Calculated results with some random noise added

crystal, space group, case, functional, remark, result
cubic cadmium telluride, -, (In_Cd + In_Cd) complex, approximate HSE06, -, pair binding energy (positive means attraction) for Fermi energy at the conduction band edge -0.21 eV
C, Fd-3m, Al on C's site next to interstitial C, approximate HSE06, Al_C–C_i(+3) has rearranged away from the named sites; Al_C–C_i(+3) may not be converged; Al_C–C_i(+2) has rearranged away from the named sites, transition level ε(2+/3+) measured down from the CBM 5.26 eV